Estimated by a model fitted to DFT

At the estimated HSE06 level, the Se_{O}-Ge_{In} complex in bixbyite indium(III) oxide [Ia-3] (remark: shallow levels aren't counted) shows a (+7/+5) transition level above the valence band of 0.24 eV.
At the ML-HSE06 level, the Mo_{Ga}-La_{Ga} complex in beta-gallium(III) oxide [C2/m] shows a binding energy (positive means attraction) for neutral defects of 0.09 eV.
According to ML-estimated HSE06, Se on O's site next to a vacancy of O in monoclinic ZrO2 [P21/c] has a binding energy (positive means attraction) for Fermi level at the host's own trapped hole's level of -0.64 eV.
According to surrogate HSE06, the Sr_{Ge}-Mg_{Ge} complex in rutile germania [P42/mnm] (remark: shallow levels aren't counted) has a (-1/-2) double acceptor level above the valence band of 1.67 eV.
At the ML-predicted HSE06 level, the Ni_{Si}-Ag_{Zr} complex in zircon (ZrSiO4) (remark: shallow levels aren't counted) shows a (-4/-5) transition level above the valence band of 3.8 eV.
According to estimated HSE06, the S_{Si}-S_{Ge} complex in zincblende SiGe (atomically ordered alloy) (remark: shallow levels aren't counted) has a (+2/+1) double donor level below the conduction band of 0.43 eV.
At the surrogate HSE06 level, the Mn_{i}-Sn_{Ge} complex in germanium (Ge) (remark: shallow levels aren't counted) shows a (+2/+1) double donor level below the conduction band of 0.53 eV.
According to estimated HSE06, the Nb_{Al}-Ga_{Al} complex in aluminum nitride (AlN) (remark: shallow levels aren't counted) has a (0/-1) acceptor level above the valence band of 5.25 eV.
According to estimated HSE06, the K_{i}-Sb_{C} complex in cubic diamond (carbon) has a binding energy (positive means attraction) for Sb_{C}⁺¹ + K_{i}⁺¹ -> (Sb_{C}–K_{i})⁺² of -1.22 eV.
At the estimated HSE06 level, As on Ga's site next to interstitial Be in zinc-blende GaAs [F-43m] shows a binding energy (positive means attraction) for As_{Ga}⁰ + Be_{i}⁰ -> (As_{Ga}–Be_{i})⁰ of 1.14 eV.
At the ML-HSE06 level, the Mg_{Zn}-Be_{In} complex in IGZO (InGaZnO4) [P2/m] (atomically ordered alloy) (remark: shallow levels aren't counted) shows a (0/-1) acceptor level below the conduction band of 2.19 eV.
According to ML-HSE06, the Nb_{La}-N_{O} complex in hexagonal lanthana [P-3m1] (remark: shallow levels aren't counted) has a (-2/-3) triple acceptor level above the valence band of 5.21 eV.